None of the values below was calculated or measured; each is a machine-learned estimate of what the named method would yield. Some random noise has been added.

This section concerns a Fe interstitial next to a Hf interstitial (Fe_i–Hf_i) in elemental silicon, whose Eb (positive if bound) for neutral pair from neutral constituents in ML-estimated HSE06 is 1.5 eV.
For a single Co interstitial in the interfacial region of Ir2Si/SiGe(100) (remark: an idealized interface), we find the ML-estimated r2SCAN segregation energy (energy change on moving the dopant from inside the semiconductor to its most stable interface site) to be -1.7 eV.
Q: What is the ML-estimated HSE06 pair binding energy for neutral defects (positive if bound) for the Se-Na pair (Se_F–Na_Ca) in cubic CaF2? A: about 2.1 eV.
The segregation energy (minimum dopant energy over interface sites minus its energy within the semiconductor) obtained with ML-estimated r2SCAN for the Cr3Si/Si(100) interface with a single Sc interstitial (remark: an idealized interface) is about -2.48 eV.
Checked the ML-estimated r2SCAN relaxed film-substrate work of separation for Ir(001) on ReO3(110) with 0.62 ML of C between them (remark: not checked against measurements) and got 0.9 J m⁻².
For the Nb–Cr complex (Nb_Si–Cr_i) in Si, the binding energy (positive if they attract) (between neutral defects) at the ML-estimated HSE06 level of theory is 1.5 eV.
Modelling Sc on Si's site next to interstitial W in diamond cubic Si (Fd-3m) with ML-estimated HSE06, one finds that the binding energy (> 0 is attractive) for neutral defects is 2.1 eV.
With ML-estimated r2SCAN, the interfacial dopant segregation energy for one Ru atom in an interstitial position where YGe (CrB type) meets Si(100) (remark: an idealized interface) is about -2.8 eV.
ML-estimated r2SCAN puts the relaxed separation energy per unit area for the interface between Ba(110) and TaN-terminated Ta2N(10-11) containing Cl at a coverage of 2.25 ML (remark: not checked against measurements) at 0.44 J m⁻².
Estimated relaxed work of adhesion for Ir(111) deposited over 1.3e15 S atoms per square centimetre on Pt-terminated PtCoO2(0001) (remark: not checked against measurements) (ML-estimated r2SCAN): 1.5 J m⁻².
For the complex formed by an interstitial fluorine atom and a tellurium-for-oxygen substitution (F(i)–Te(O)) in bromellite (BeO), we find the ML-estimated HSE06 binding energy Eb (positive = bound) for neutral pair from neutral constituents to be about 1.93 eV.
The short answer is that the ML-estimated r2SCAN segregation energy per atom (most stable interface position minus a position inside the semiconductor) for an interface between TiRh3 (relaxed from COD 1537861) and Si(100) containing one Pt atom in an interstitial position (remark: an idealized interface) is -2.3 eV.
Result for an interstitial Nb atom at the Hf3Si2/Ge(111) interface (remark: an idealized interface), ML-estimated r2SCAN level, energy of segregation (dopant at the optimal interface site minus dopant in the semiconductor): about -3.0 eV.
The table lists the ML-estimated r2SCAN best-site segregation energy for a single H interstitial located at the Si(110)/HfGe boundary (remark: an idealized interface) as about -1.02 eV.
If you need the interfacial work of separation for PtCoO2(01-12) covered first with 1.3e15 atoms/cm² of H and then with Ir(111) (remark: this method has passed no lab check, and failed one on pairs that react), ML-estimated r²SCAN+rVV10 gives 1.4 J m⁻².
Based on ML-estimated HSE06, the E_b for neutral defects (energy cost of separating the pair) for Re on a lattice site complexed with a Co interstitial defect (Re_Si–Co_i) in diamond cubic silicon is estimated at 1.78 eV.
Property: binding energy (positive if they attract) (between neutral defects); system: the H_i–V_Ce pair in ceria (CeO2); ML-estimated HSE06 value: 3.90 eV.
